| Compound | Symmetry | System | Functional | Remark | Result |
|---|---|---|---|---|---|
| Co<sub>27</sub>Fe<sub>5</sub>Ti<sub>3</sub> | I4/mmm, tetragonal | - | ML-r2SCAN | - | estimated VBM–CBM gap 0.00 eV |
| ScIn3 on ZnS(001) | - | - | ML-r2SCAN | - | interface energy -0.22 J/m² |
| Na2Ac2Sm2Si5O17 | P1 | - | ML-r2SCAN | - | m<sub>e</sub>* 0.51 m₀ |
| Al<sub>2</sub>HfGe | I-4m2, tetragonal | (1 1 2)-oriented surface | ML-r2SCAN | - | E<sub>ads</sub>(Cl) from r2SCAN -1.96 eV |
| InP<sub>0.75</sub>As<sub>0.25</sub>/Ga<sub>0.3125</sub>Al<sub>0.6875</sub>Sb interface on a (001) Al<sub>0.125</sub>Ga<sub>0.875</sub>Sb substrate | - | - | ML-HSE06 + spin-orbit coupling | this method failed a lab check | valence band discontinuity ΔE<sub>v</sub> (positive if higher in the first layer) -0.47 eV |
| InCuSiS<sub>4</sub> | Cmcm, orthorhombic | - | ML-r²SCAN and r²SCAN+rVV10 | - | high-frequency dielectric constant ε<sub>∞</sub> 6.89 |
| Pd<sub>3</sub>B–Ge(111) interface | - | - | ML-r²SCAN with HSE06 band edges | this method failed a lab check | barrier height Φ<sub>Bn</sub> 0.66 eV |
| Lu<sub>5</sub>SrF<sub>17</sub> | P1, triclinic | - | ML-r2SCAN | - | static dielectric constant ε<sub>0</sub> 9.8 |
| a-Si<sub>0.81</sub>Al<sub>0.12</sub>Ge<sub>0.07</sub>O<sub>x</sub> | - | - | ML-r²SCAN+rVV10 | a learned potential made the glass | formation energy E<sub>f</sub> -2.89 eV per atom |
| TlCu2VO5 | P4mm | - | ML-HSE06 | - | estimated VBM–CBM gap 2.68 eV |
| α-silicon nitride-type Si<sub>3</sub>N<sub>4</sub>(0001) covered by La(111) | - | - | ML-r²SCAN+rVV10 | this method failed a lab check | ideal work of separation (W<sub>sep</sub>) 2.73 J/m² |
| MoRh3 on c-BN(001) | - | - | ML-r²SCAN with HSE06 band edges | this method failed a lab check | barrier height Φ<sub>Bn</sub> 3.56 eV |